formula	symmetry	case	theory	remark	result
RhPb on InP(110)	-	-	ML-r2SCAN with HSE06 band edges	this method failed a lab check	electron barrier 0.4 eV
Ca2GeN	P63/mmc	(10-10) surface plane	ML-r2SCAN+rVV10	-	surface energy 0.7 J/m²
Zn32Te8S21O3	P63	-	ML-DD-RSH-CAM with spin-orbit coupling	-	estimated band gap 2.2 eV
Ca6Sn3As2PF9	Cc	-	ML-DFT-r2SCAN	-	formation energy -2.9 eV per atom
Ca3GeO4F2	P-1	-	ML-DFT-HSE06	-	estimated band gap 5.8 eV
Zr2Si/Ga2AsSb (110) Schottky contact	-	-	ML-r2SCAN with HSE06 band edges	this method failed a lab check	electron barrier 0.1 eV
MgCd4Te5	C2/c	neutral Te vacancy, Te-rich	ML-r2SCAN+rVV10	-	formation energy 2.7 eV
P-6m2 GaSe(0001) on P4/nmm BiOBr(001)	-	-	ML-r2SCAN+rVV10 with HSE06 band edges	-	valence offset (film less substrate) 2.4 eV